Mg2FeRu(As2O7)2 (space group P-1) by ML-r2SCAN+D4 => magnetisation 0.007 T
In2WN4 (space group Fd-3m) by ML-DFT-r2SCAN => estimated least direct gap 2.33 eV
Zr2Ta3AsO12F4 (space group Fddd) by ML-r2SCAN+rVV10 => elastic constant (C12) 76 GPa
La6ZnAl5 (space group Pbam) by ML-DFT-r2SCAN => elastic constant (C12) 33 GPa